# Estimates from a network trained on simulations for possibly hypothetical materials (not calculations)

| crystal | symmetry | case | method | remark | VBM depth below vacuum [eV] |
|---|---|---|---|---|---|
| SmBe<sub>2</sub>ScS<sub>5</sub> | Pnma, #62 | (102)-oriented surface | ML-r2SCAN+rVV10 | 4f levels left out | 6.04 |
| CaSe<sub>3</sub> | P-42<sub>1</sub>m, #113 | (100)-oriented surface | ML-r2SCAN meta-GGA | - | 5.76 |
| SrAcFeTaO<sub>6</sub> | Pc, #7 | (10-1)-oriented surface | ML-r2SCAN+U | - | 3.80 |
| Cs(N<sub>2</sub>O<sub>3</sub>)(NO<sub>3</sub>) | P1, #1 | (-111)-oriented surface | ML-r2SCAN meta-GGA | - | 6.52 |
| Ga<sub>3</sub>PSe<sub>3</sub> | Pmn2<sub>1</sub>, #31 | (110)-oriented surface | ML-r2SCAN meta-GGA | - | 5.89 |
| CdAl<sub>2</sub>O<sub>4</sub> | Fd-3m, #227 | (211)-oriented surface | ML-r2SCAN+U | - | 5.69 |
| RbLiN$_{2}$H$_{4}$ (1 0 0) surface | Pnma | - | ML-r2SCAN meta-GGA | - | 3.55 |
| MgCd<sub>3</sub>Te<sub>4</sub> | P-43m, #215 | (100)-oriented surface | ML-r2SCAN+rVV10 | - | 5.58 |